Values estimated by a neural network for known or invented materials:

With ML-r2SCAN+rVV10, we obtain for tetragonal TaAs(101) deposited on rutile CoF₂(101) (remark: this method failed a lab check) a work of separation of 1.35 J/m².
Calculations on tetragonal MnF₂(100) deposited on tetragonal AgYTe₂(001) with ML-r2SCAN+rVV10 (remark: this method failed a lab check) yield a work of separation of 0.68 J/m².
Calculations on P21/c As2Se3(010) on R-3m Ge4As2Te7(0001) with ML-r2SCAN+rVV10 (remark: this method failed a lab check) yield a work of separation of 0.30 J/m².
Calculations on Pnma CaTiO3(100) on I4/mmm Ba2ZrS4(001) with ML-r2SCAN+rVV10 (remark: this method failed a lab check) yield a work of separation of 0.80 J/m².
With ML-r2SCAN+rVV10, we obtain for thortveitite-type In₂Si₂O₇(110) deposited on hexagonal LiO(10-10) (remark: this method failed a lab check) a work of separation of 0.87 J/m².
Calculations on rock-salt MgO(100) deposited on tetragonal TiAlN₂(001) [rock salt (100)] with ML-r2SCAN+rVV10 (remark: this method failed a lab check) yield a work of separation of 2.06 J/m².
Calculations on P6/mmm SrAg5(0001) on Fm-3m Rh(111) with ML-r2SCAN+rVV10 (remark: this method failed a lab check) yield a work of separation of 3.00 J/m².
Calculations on I4/mmm Ca4As2O(001) on P21/m ZrSe3(001) with ML-r2SCAN+rVV10 (remark: this method failed a lab check) yield a work of separation of 0.60 J/m².
Calculations on Fm-3m Rh(100) on I41md TaP(101), fit 4 with ML-r2SCAN+rVV10 (remark: this method failed a lab check) yield a work of separation of 4.76 J/m².
With ML-r2SCAN+rVV10, we obtain for orthorhombic YBO₃(100) deposited on rhombohedral Al₂O₃(01-12) (remark: this method failed a lab check) a work of separation of 1.65 J/m².
Calculations on I4/mmm CaO2(001) on R-3c Al2O3(0001) with ML-r2SCAN+rVV10 (remark: this method failed a lab check) yield a work of separation of 1.05 J/m².
Calculations on marcasite-type OsSb₂(010) deposited on cuprite Cu₂O(110), lattice match 2 with ML-r2SCAN+rVV10 (remark: this method failed a lab check) yield a work of separation of 1.33 J/m².
With ML-r2SCAN+rVV10, we obtain for orthorhombic RuGa₂(001) deposited on hexagonal WSe₂(0001) (remark: this method failed a lab check) a work of separation of 0.68 J/m².
Calculations on monoclinic Ni₃Sn₄(100) deposited on tetragonal InGaP₂(100) [zincblende (110)] with ML-r2SCAN+rVV10 (remark: this method failed a lab check) yield a work of separation of 1.95 J/m².
With ML-r2SCAN+rVV10, we obtain for hexagonal Hf(0001) deposited on monoclinic Cu₂GeSe₃(010) (remark: this method failed a lab check) a work of separation of 2.99 J/m².
Calculations on tetragonal NbP(103) deposited on tetragonal Nb₃B₂(110) with ML-r2SCAN+rVV10 (remark: this method failed a lab check) yield a work of separation of 4.18 J/m².
With ML-r2SCAN+rVV10, we obtain for Im-3m Mo(110) on Fdd2 PdF4(110) (remark: this method failed a lab check) a work of separation of 5.68 J/m².
Calculations on monoclinic Ni₃Sn₄(100) deposited on hexagonal MoSe₂(0001) with ML-r2SCAN+rVV10 (remark: this method failed a lab check) yield a work of separation of 0.97 J/m².
Calculations on monoclinic Ni₃Sn₄(001) deposited on cubic CdTe(110) with ML-r2SCAN+rVV10 (remark: this method failed a lab check) yield a work of separation of 0.80 J/m².
Calculations on cubic ZrC(100) deposited on tetragonal InBi(001) with ML-r2SCAN+rVV10 (remark: this method failed a lab check) yield a work of separation of 0.72 J/m².
With ML-r2SCAN+rVV10, we obtain for trigonal HfTe₂(0001) deposited on hexagonal V₂AlC(0001) (remark: this method failed a lab check) a work of separation of 1.76 J/m².
Calculations on orthorhombic YBO₃(100) deposited on hexagonal InN(10-10) with ML-r2SCAN+rVV10 (remark: this method failed a lab check) yield a work of separation of 1.41 J/m².
With ML-r2SCAN+rVV10, we obtain for cubic Ir(110) deposited on LuGe₃(010) [Cmcm] (remark: this method failed a lab check) a work of separation of 5.15 J/m².
Calculations on rhombohedral NaTmS₂(0001) deposited on orthorhombic BaZnF₄(010) with ML-r2SCAN+rVV10 (remark: this method failed a lab check) yield a work of separation of 0.54 J/m².
With ML-r2SCAN+rVV10, we obtain for R-3m MoB2(10-14) on P-4m2 AlGaAs2(100) [zincblende (110)], fit 2 (remark: this method failed a lab check) a work of separation of 1.69 J/m².
With ML-r2SCAN+rVV10, we obtain for cubic PbSe(100) deposited on orthorhombic BaH₂(001) (remark: this method failed a lab check) a work of separation of 0.68 J/m².
With ML-r2SCAN+rVV10, we obtain for orthorhombic Sr₃P₄(110) deposited on rhombohedral B(10-11) (remark: this method failed a lab check) a work of separation of 2.04 J/m².
With ML-r2SCAN+rVV10, we obtain for bcc Na(110) deposited on hexagonal Al₅C₃N(0001) (remark: this method failed a lab check) a work of separation of 0.40 J/m².
With ML-r2SCAN+rVV10, we obtain for rhombohedral CaSnF₆(01-12) deposited on trigonal SiO₂(10-10) (remark: this method failed a lab check) a work of separation of 2.50 J/m².
With ML-r2SCAN+rVV10, we obtain for cubic HfO₂(111) deposited on cubic GaAs(111)B (remark: this method failed a lab check) a work of separation of 0.77 J/m².
Calculations on α-Ta(100) deposited on cubic RbCl(100) with ML-r2SCAN+rVV10 (remark: this method failed a lab check) yield a work of separation of 0.44 J/m².
With ML-r2SCAN+rVV10, we obtain for tetragonal SrWO₄(001) deposited on cubic BaSe(100) (remark: this method failed a lab check) a work of separation of 0.54 J/m².